We used a machine-learned model to estimate what the named method would give for every value below; these are not calculations or measurements. Some random noise has been added.

If you need the work of separation (relaxed separated slabs minus the joined interface, per unit area, with the impurity on its preferred side) for Nb(110) deposited over 4.0 atoms/nm² of Cr on Si-ended X1 oxyorthosilicate-type La2SiO5(010) (remark: not checked against measurements), ML-predicted r2SCAN gives about 1.1 J/m2.
The ML-predicted r2SCAN+rVV10 data give the relaxed work of adhesion for Ta(110) deposited over an amount of S equivalent to 0.62 ML on rhombohedral oxyfluoride-type YOF(0001) (remark: this method failed a lab check: a work of adhesion's change between two substrates) as 0.30 J/m².
Using ML-predicted r2SCAN, we find that the segregation energy per dopant atom for the Co_i defect at the buried interface of Ta3Sn-covered Si(111) (remark: an idealized interface) is -2.4 eV.
What does ML-predicted HSE06 give for the neutral-pair binding energy of N on the Ge sublattice immediately neighbouring In on the Ge sublattice in SiGe, ordered as zinc blende (the real alloy is random)? 1.10 eV.
The ML-predicted r2SCAN number for the work of separation of an overlayer of La(111) on W-ended WC(0001) (tungsten carbide structure) with 6.8 S atoms per square nanometre at the buried interface (remark: not checked against measurements) is about 2.1 J/m2.
The ML-predicted HSE06 value of the pair binding energy for polar orthorhombic HfO2 with an extra Mn atom between lattice sites sitting right next to B at an interstitial site (remark: all defects neutral) is 0.4 eV.
